{"compound": "rhombohedral AgSrF3", "space_group": "R-3c, rhombohedral", "system": "(10-14) surface, from the bulk band edges", "method": "ML-DFT-r2SCAN", "electron affinity [eV]": 3.42}
{"compound": "monoclinic Cu2Ga2Te3S", "space_group": "C2, monoclinic", "system": "(20-1) surface, from the bulk band edges", "method": "ML-r2SCAN+rVV10", "electron affinity [eV]": 4.12}
{"compound": "cubic BeAl2O4 (beryllium aluminum oxide)", "space_group": "Fd-3m, cubic", "system": "(211) surface, from the bulk band edges", "method": "ML-DFT-r2SCAN", "electron affinity [eV]": 0.17}
{"compound": "cubic Lu3Sc5O12", "space_group": "Ia-3d, cubic", "system": "(110) surface, from the bulk band edges", "method": "ML-DFT-HSE06", "electron affinity [eV]": 1.13}
{"compound": "monoclinic SrSc4Si5O17", "space_group": "P2_1/m, monoclinic", "system": "(10-2) surface, from the bulk band edges", "method": "ML-DFT-HSE06", "electron affinity [eV]": 1.76}
{"compound": "α-magnesium orthogermanate", "system": "(010) surface, from the bulk band edges", "method": "ML-DFT-r2SCAN", "electron affinity [eV]": 2.89}
{"compound": "orthorhombic Na12Ga7As10P", "space_group": "C222_1, orthorhombic", "system": "(160) surface, from the bulk band edges", "method": "ML-DFT-HSE06", "electron affinity [eV]": 2.54}
{"compound": "monoclinic Tl2LiVBr6", "space_group": "C2/m, monoclinic", "system": "(010) surface, from the bulk band edges", "method": "ML-DFT-HSE06", "electron affinity [eV]": 4.72}
{"compound": "monoclinic Li6MgCd3Sb2O12", "space_group": "P2, monoclinic", "system": "(150) surface, from the bulk band edges", "method": "ML-DFT-r2SCAN", "electron affinity [eV]": 3.57}
{"compound": "monoclinic YScPt2Sb2", "space_group": "Pm, monoclinic", "system": "(010) surface, from the bulk band edges", "method": "ML-DFT-r2SCAN", "electron affinity [eV]": 3.07}
{"compound": "BeGeAs2", "space_group": "I-42d", "system": "(102) surface, from the bulk band edges", "method": "ML-DFT-HSE06", "electron affinity [eV]": 4.02}
{"compound": "Sr3WO6", "space_group": "P21/c", "system": "(011) surface, from the bulk band edges", "method": "ML-DFT-HSE06", "electron affinity [eV]": 1.94}
{"compound": "Sr2NiWO6", "space_group": "I4/m", "system": "(100) surface, from the bulk band edges", "method": "ML-r2SCAN+U", "electron affinity [eV]": 3.07}
{"compound": "triclinic Cs2Hf2Cu2Te2S9", "space_group": "P1, triclinic", "system": "(011) surface, from the bulk band edges", "method": "ML-r2SCAN+rVV10", "electron affinity [eV]": 3.51}
{"compound": "SrMgSbF", "space_group": "P4/nmm", "system": "(101) surface, from the bulk band edges", "method": "ML-DFT-r2SCAN", "electron affinity [eV]": 2.56}
{"compound": "TlGaS3", "space_group": "P21/m", "system": "(001) surface, from the bulk band edges", "method": "ML-DFT-HSE06", "electron affinity [eV]": 4.00}
{"compound": "triclinic CoSb6O8(SO4)2", "space_group": "P-1, triclinic", "system": "(010) surface, from the bulk band edges", "method": "ML-r2SCAN+rVV10", "electron affinity [eV]": 3.30}
{"compound": "tetragonal LiMgNbO4", "space_group": "P4_322, tetragonal", "system": "(110) surface, from the bulk band edges", "method": "ML-DFT-r2SCAN", "electron affinity [eV]": 2.54}
{"compound": "monoclinic RbCrSi2O6", "space_group": "C2/c, monoclinic", "system": "(100) surface, from the bulk band edges", "method": "ML-DFT-HSE06", "electron affinity [eV]": -0.20}
{"compound": "rhombohedral MgHfN2", "space_group": "R-3m, rhombohedral", "system": "(10-14) surface, from the bulk band edges", "method": "ML-DFT-r2SCAN", "electron affinity [eV]": 2.76}
{"compound": "orthorhombic Ru2Sn3", "space_group": "Pbcn, orthorhombic", "system": "(110) surface, from the bulk band edges", "method": "ML-DFT-HSE06", "electron affinity [eV]": 3.77}
{"compound": "Cu2CdGeTeS3", "space_group": "Cm", "system": "(110) surface, from the bulk band edges", "method": "ML-DFT-HSE06", "electron affinity [eV]": 4.33}
{"compound": "Rb2UTeO7", "space_group": "Ama2", "system": "(010) surface, from the bulk band edges", "method": "ML-DFT-r2SCAN", "electron affinity [eV]": 2.50}
{"compound": "rhombohedral Ba2CaTeO6", "space_group": "R-3, rhombohedral", "system": "(0001) surface, from the bulk band edges", "method": "ML-DFT-r2SCAN", "electron affinity [eV]": -0.69}
{"compound": "triclinic Ba2UO2(SbO4)2", "space_group": "P-1, triclinic", "system": "(11-1) surface, from the bulk band edges", "method": "ML-DFT-r2SCAN", "electron affinity [eV]": 4.28}
{"compound": "orthorhombic Cs2MgS3", "space_group": "Pbcm, orthorhombic", "system": "(100) surface, from the bulk band edges", "method": "ML-r2SCAN+rVV10", "electron affinity [eV]": 1.39}
{"compound": "monoclinic CsK2Y3F12", "space_group": "C2/m, monoclinic", "system": "(31-1) surface, from the bulk band edges", "method": "ML-DFT-r2SCAN", "electron affinity [eV]": 0.92}
{"compound": "Sr2PaP3", "space_group": "C2/m", "system": "(001) surface, from the bulk band edges", "method": "ML-DFT-HSE06", "electron affinity [eV]": 2.31}
{"compound": "trigonal CsNaNpCl6", "space_group": "P-31c, trigonal", "system": "(0001) surface, from the bulk band edges", "method": "ML-DFT-HSE06", "electron affinity [eV]": 3.42}
{"compound": "monoclinic Cu2CdSiP4", "space_group": "Pc, monoclinic", "system": "(210) surface, from the bulk band edges", "method": "ML-DFT-HSE06", "electron affinity [eV]": 3.95}
{"compound": "rhombohedral YLiO2", "space_group": "R-3m, rhombohedral", "system": "(01-12) surface, from the bulk band edges", "method": "ML-DFT-HSE06", "electron affinity [eV]": -0.14}
{"compound": "Mn3Cr(SO4)4", "space_group": "P1", "system": "(101) surface, from the bulk band edges", "method": "ML-r2SCAN+U", "electron affinity [eV]": 5.47}